- CaLa3YSn10Pt2 (R-3m): ML-DFT (r2SCAN) free-carrier plasma frequency 3.16 eV
- O₇PSr₃Tl(100) (C2): ML-DFT (r2SCAN) IP 5.07 eV